Estimates, from a fitted model

For each compound: ML-estimated band gap [electron-volts]; ML-estimated Debye temperature Θ_D [K]; ML-estimated highest optical phonon frequency [wavenumbers]
K2Pb2Br3F3 (space group Pm-3m), 3.4, 161, 269
Gd4GaClS9, 2.6, 275, 426
La0.78Fe1.22O3 (space group Ia-3), 2.0, 464, 708
Ga2Si0.05Sn0.95GeS6, 2.2, 242, 479
Cu2MgCs2SbO16, 2.1, 252, 1024
Cu10Mg2Sb4S13, 1.4, 262, 380
Ir3Ni2O8, 0.61, 352, 693
Cu1.6Al0.9Se1.4, 2.1, 253, 383
MoNd3S7, 1.4, 291, 416
Cu2HfBa2S5, 1.6, 269, 337
Fe2Ba2P2O, 0.33, 292, 497
Hg2S3I4O2, 2.4, 116, 929
Cd0.06Ba1.94V2S7 (space group Pnma), 1.2, 224, 476
Cu2CoGeSe4 (space group Pc), 1.3, 254, 274
BiBaBrO2, 3.5, 187, 530
Lu0.2Pr0.8AsO4, 5.2, 427, 864
Rb19H19Pt7Se19N4C4, 1.9, 145, 2340
MgK4P2, 1.4, 228, 406
Tb0.74Nd0.26N, 1.3, 435, 462
Cs0.85K0.15Gd2Ag3Te5, 1.2, 156, 174
K1.25Tb1.45Bi5.8Pb3.5S15, 1.0, 200, 286
Cd0.97Co0.03BiSe2I, 1.4, 153, 200
Zr2Ho2S2O5, 3.2, 420, 648
Sb4S3, 0.9, 204, 283
Ag3CrS4, 1.0, 180, 437
V4Mg6As2S2O19, 3.2, 469, 1028
Sn0.96Co0.04O2, 3.7, 542, 789
Cu2BaK2S4 (space group P42/mcm), 1.4, 245, 355
Br6Sn4Se, 2.5, 140, 182
LaZn0.45Mn0.55PO (space group P4/nmm), 0.8, 300, 473
FeLuO8Sb2, 2.5, 473, 800
HfSeS, 1.5, 209, 307